# Learned estimates of DFT results (not calculations)

ScSF [P4/nmm], Mg on Sc's site; ML-r2SCAN with HSE06 band edges (remark: further charges may be stable); transition level above valence band (0/-1): 0.21 eV
chromium trioxide [Ama2, no. 40], antimony-on-chromium substitution (Sb_Cr); ML-r2SCAN+rVV10 with HSE06 band edges (remark: further charges may be stable); transition level above valence band (0/-1): 2.26 eV
KIn₆SbAs₄Te₂ [P4̄m2, no. 115], indium vacancy (V_In); ML-HSE06 (remark: further charges may be stable); transition level above valence band (0/-1): 0.18 eV
Pb3ZrTi2O9 [Pmm2], Mn on Zr's site; ML-HSE06 (remark: further charges may be stable); transition level above valence band (0/-1): 1.28 eV
AgC6F5 [Cmcm], O on F's site; ML-HSE06 (remark: further charges may be stable); transition level above valence band (0/-1): 1.88 eV
Sr12AsPN4F6 [P21], P vacancy; ML-r2SCAN with HSE06 band edges (remark: further charges may be stable); transition level above valence band (0/-1): 2.33 eV
InGa₃S₅ [R32, no. 155], sulfur vacancy (V_S); ML-r2SCAN+rVV10 with HSE06 band edges (remark: further charges may be stable); transition level above valence band (0/-1): 1.81 eV
scandium(III) sulfide [Fddd, no. 70], nitrogen-on-sulfur substitution (N_S); ML-DD-RSH-CAM (remark: further charges may be stable); transition level above valence band (0/-1): 0.45 eV